La$_{2}$IrIn (Cmcm, orthorhombic) | ML-r2SCAN | plasma frequency 3.07 eV
Y$_{3}$Ge$_{5}$/N-terminated diamond(001) | ML-r2SCAN with HSE06 band edges (remark: this method failed a lab check) | Schottky barrier to the conduction band 3.43 eV
YPt$_{2}$/3C-SiC(001) | ML-r2SCAN with HSE06 band edges (remark: this method failed a lab check) | Schottky barrier to the conduction band 0.66 eV
MgNiRhSb (F$\bar{4}$3m, cubic) | ML-r2SCAN | bulk elastic modulus 144 GPa
amorphous titanium strontium silicon oxynitride (Sr/(Ti+Sr+Si) = 0.28, Si/(Ti+Sr+Si) = 0.24, N/(N+O) = 0.05) | ML-r2SCAN (remark: a learned potential made the glass) | estimated E$_{g}$ (with band tails) 2.94 eV
Rh4InAs3 (Imm2) | ML-r2SCAN, quasi-harmonic to first order | average linear CTE at 300 K (r2SCAN) 9.7 ppm/K
Sr$_{2}$Zn$_{2}$O$_{2}$TeSe (P3m1, trigonal), 300 K | ML-r2SCAN | isotopically pure lattice thermal conductivity 4.1 W/m·K
orthorhombic Mo$_{2}$C(111) on α-B$_{6}$O(0001) | ML-r2SCAN+rVV10 with HSE06 band edges (remark: this method failed a lab check) | Schottky barrier to the conduction band 0.25 eV
Fe$_{6}$TeO$_{12}$ (R$\bar{3}$, rhombohedral) | ML-r2SCAN | static k value 21.6
Hf4Zn7Ga3Cu6 (Cmmm) | ML-r2SCAN | plasma frequency 3.88 eV
Y$_{8}$Ag$_{2}$Zn (C2/m, monoclinic), (11$\bar{2}$) surface plane | ML-r2SCAN | γ$_{surf}$ 1.08 J m⁻²
Fm-3m Ir(110) on P63/mmc AgAlO2(10-10) | ML-r2SCAN+rVV10 with HSE06 band edges (remark: this method failed a lab check) | Schottky barrier to the conduction band 1.05 eV
β-Al$_{1.25}$In$_{0.25}$Ga$_{0.5}$O$_{3}$/β-Al$_{1.5}$In$_{0.25}$Ga$_{0.25}$O$_{3}$ heterojunction, strained to β-Ga$_{2}$O$_{3}$ ($\bar{2}$01) | an ML model of a dielectric-dependent hybrid+SOC (remark: this method failed a lab check) | CBO (β-Al$_{1.5}$In$_{0.25}$Ga$_{0.25}$O$_{3}$ relative to β-Al$_{1.25}$In$_{0.25}$Ga$_{0.5}$O$_{3}$) 0.24 eV
Y2Si (Cmcm) | ML-r2SCAN | estimated energy band gap 0.00 eV
LuGd3O6 (P21/c), (100) surface | ML-r2SCAN | valence band maximum below the vacuum level 5.07 eV
hexagonal Mn$_{5}$Ge$_{3}$(10$\bar{1}$0) on tetragonal GeO$_{2}$(100) | ML-r2SCAN+rVV10 with HSE06 band edges (remark: this method failed a lab check) | Schottky barrier to the conduction band 0.18 eV